# Machine-learning estimates for materials that may not exist (not first-principles results)

| crystal | space group | system | functional | remark | result |
|---|---|---|---|---|---|
| Ag0.5Na0.5NbO3/BiScO3 interface (substrate: GdScO3(001)) | - | - | an ML model of a dielectric-dependent hybrid with spin–orbit coupling | this method failed a lab check | band offset VBM(first layer) − VBM(second layer) -0.20 eV |
| Ru5CuV4Mn | C2/m, no. 12 | - | ML-revTPSS | - | E_form -0.20 eV/atom |
| film of Ru (0001) on YSi (111) | - | - | ML-r2SCAN+rVV10 | this method failed a lab check | work of interfacial separation per unit area 3.61 J m⁻² |
| monolayer WS2 with an a-Nb2O5 overlayer | - | - | ML-r2SCAN with hybrid band edges | a learned potential made the glass; this method failed a lab check | conduction-band offset ΔEc (insulator minus the semiconductor) -0.10 eV |
| Ba3Si4H2 | C2/c | (011) surface | ML-DFT (r2SCAN) | - | γ_surf 0.49 J m⁻² |
| InNi4Mg2Y | R-3m, no. 166 | - | ML-DFT (r2SCAN) | - | plasma energy ħω_p 4.62 eV |
| LiZn4RhF12 | I41md | (105) surface | an ML model of the study of adsorption in HSE06+D4 (starting from r2SCAN's structures) | - | ΔE_ads(CO) at the HSE06-D4 level -2.41 eV |
| Li3CuNb4O12 | P-1 | (001) surface | ML-RPBE | - | DFT-RPBE CO adsorption energy -0.84 eV |
| Ba0.5Pb0.5TiO3/CaSnO3 on PrScO3(001) | - | - | an ML model of a dielectric-dependent hybrid with spin–orbit coupling | this method failed a lab check | band offset VBM(first layer) − VBM(second layer) 1.58 eV |
| trigonal GeO2 (10-10)/trigonal Se (10-10) heterojunction | - | - | ML-r2SCAN+rVV10 with HSE06 band edges | - | band offset VBM(film) − VBM(substrate) -3.16 eV |
| GaSb0.8125As0.1875/AlAs interface (substrate: GaSb(001)) | - | - | ML-HSE06 with spin–orbit coupling | this method failed a lab check | band offset VBM(first layer) − VBM(second layer) 0.79 eV |
| GaPt2Zr2Sb | I-42d, no. 122 | N substituting for Sb (N_Sb) | ML-DD-RSH-CAM | further charges may be stable | charge-state transition level (1−/0) referenced to the VBM 0.58 eV |